# Estimates from a network trained on simulations (not simulated directly)

## Sc₃LuO (space group Cmcm, No. 63)
ML-r²SCAN results
average acoustic velocity: 3.39 km/s

## YZr₂Sn₉ (space group P4/mmm, No. 123)
ML-r²SCAN results
average acoustic velocity: 1.88 km/s

## Pb₈Co₄B (space group Fd-3m, No. 227)
ML-r²SCAN results
average acoustic velocity: 1.54 km/s

## Ca4Sb6O19 (space group I23)
ML-r²SCAN results
average acoustic velocity: 3.33 km/s

## NiNb₂O₆ (space group Pbcn, No. 60)
ML-r²SCAN results
average acoustic velocity: 4.17 km/s

## YbW₄Co₈ (space group I4/mmm, No. 139)
ML-r²SCAN results
average acoustic velocity: 2.82 km/s

## CaPd₄P₂ (space group I4/m, No. 87)
ML-r²SCAN results
average acoustic velocity: 2.42 km/s

## Cd₂ZnWO₆ (space group Fm-3m, No. 225)
ML-r²SCAN results
average acoustic velocity: 3.06 km/s

## Ta5Nb4Br (space group P4/mmm)
ML-r²SCAN results
average acoustic velocity: 2.12 km/s

## YAlBiPt₂Rh (space group Pbcm, No. 57)
ML-r²SCAN results
average acoustic velocity: 2.09 km/s

## K2PO3F (space group Pnma)
ML-r²SCAN results
average acoustic velocity: 2.63 km/s

## SrTiRe6O22 (space group P2/c)
ML-r²SCAN results
average acoustic velocity: 2.33 km/s

## Ca₄PdAu₃ (space group Pmm2, No. 25)
ML-r²SCAN results
average acoustic velocity: 1.97 km/s

## AgIrTe₂ (space group R-3m, No. 166)
ML-r²SCAN results
average acoustic velocity: 1.62 km/s

## BaPtSi (space group Pnma, No. 62)
ML-r²SCAN results
average acoustic velocity: 2.01 km/s

## RuCuTb₄ (space group I4/mcm, No. 140)
ML-r²SCAN results
average acoustic velocity: 1.68 km/s